Formula  Symmetry  System  Theory  Remark  Formation energy (charge 0, Fermi level at VBM) [eV]
Mo₂RuSe₄  P1̄  point defect Cl_Se, at the allowed chemical potentials that minimize its formation energy  ML-r²SCAN with HSE06 band edges  further charges may be stable  0.9
ditantalum pentoxide  C2/c  point defect N_O, at the allowed chemical potentials that minimize its formation energy  ML-r²SCAN with HSE06 band edges  further charges may be stable  2.6
CNI  P4/nmm  C vacancy, in the growth that favours it most  ML-r²SCAN+rVV10 with HSE06 band edges  further charges may be stable  2.0
Cs₈MgRaSe₂Te₈  P2₁/c  point defect Ra_Mg, at the allowed chemical potentials that minimize its formation energy  ML-r²SCAN+rVV10 with HSE06 band edges  further charges may be stable  1.0
FrScTe₂  P4̄2₁m  point defect Sb_Te, at the allowed chemical potentials that minimize its formation energy  ML-r²SCAN+rVV10 with HSE06 band edges  further charges may be stable  1.1
CuGePTe  R3m  Dy on Cu's site, in the growth that favours it most  ML-r²SCAN with HSE06 band edges  further charges may be stable  3.1
Mg4P6N12S  I-43m  interstitial S, in the growth that favours it most  ML-r²SCAN with HSE06 band edges  further charges may be stable  2.1
Ag₂CdSe₂SnTe₂  C2  point defect V_Ag, at the allowed chemical potentials that minimize its formation energy  ML-r²SCAN with HSE06 band edges  further charges may be stable  0.6
germanium(IV) oxide  P3₁21  point defect Sb_Ge, at the allowed chemical potentials that minimize its formation energy  ML-r²SCAN with HSE06 band edges  further charges may be stable  1.8
lead diselenide  Pa3̄  point defect Ba_Se, at the allowed chemical potentials that minimize its formation energy  ML-r²SCAN+rVV10 with HSE06 band edges  further charges may be stable  2.0
Ga₇Gd₂₄O₄₈Sb  Cm  point defect Hf_Gd, at the allowed chemical potentials that minimize its formation energy  ML-r²SCAN with HSE06 band edges  further charges may be stable  1.9
Ga₄O₇Pb  Pmn2₁  point defect Pb_Ga, at the allowed chemical potentials that minimize its formation energy  ML-r²SCAN with HSE06 band edges  further charges may be stable  1.8
CdPSb  C2  point defect Ca_P, at the allowed chemical potentials that minimize its formation energy  ML-r²SCAN+rVV10 with HSE06 band edges  further charges may be stable  2.3
GaIn₄Sb₅  Imm2  point defect In_Ga, at the allowed chemical potentials that minimize its formation energy  ML-r²SCAN+rVV10 with HSE06 band edges  further charges may be stable  -0.1
Ba₂Sb₂Zn  Ibam  vanadium atom occupying a zinc lattice site, at the allowed chemical potentials that minimize its formation energy  ML-r²SCAN+rVV10 with HSE06 band edges  further charges may be stable  0.8
As  Fd-3m  interstitial H, in the growth that favours it most  ML-r²SCAN with HSE06 band edges  further charges may be stable  2.1
Ag₂BeGeS₄  I4̄  point defect Al_Ge, at the allowed chemical potentials that minimize its formation energy  ML-r²SCAN with HSE06 band edges  further charges may be stable  1.1
IrP3  Im-3  S on P's site, in the growth that favours it most  ML-r²SCAN with HSE06 band edges  further charges may be stable  1.1
C9H14BrN  P21  O on H's site, in the growth that favours it most  ML-r²SCAN+rVV10 with HSE06 band edges  further charges may be stable  2.0
RuSi  P213  Er on Si's site, in the growth that favours it most  ML-r²SCAN with HSE06 band edges  further charges may be stable  3.2
AgBa₂Sb  Fm3̄m  point defect Ge_Sb, at the allowed chemical potentials that minimize its formation energy  ML-r²SCAN+rVV10 with HSE06 band edges  further charges may be stable  0.5
CaHgN₄Si₂  I4̄  point defect Ho_Hg, at the allowed chemical potentials that minimize its formation energy  ML-r²SCAN with HSE06 band edges  further charges may be stable  2.0
CuHoS₂  Pnma  point defect Hᵢ, at the allowed chemical potentials that minimize its formation energy  ML-r²SCAN with HSE06 band edges  further charges may be stable  2.4
divanadium pentoxide  Cc  point defect Co_V, at the allowed chemical potentials that minimize its formation energy  ML-r²SCAN with HSE06 band edges  further charges may be stable  2.9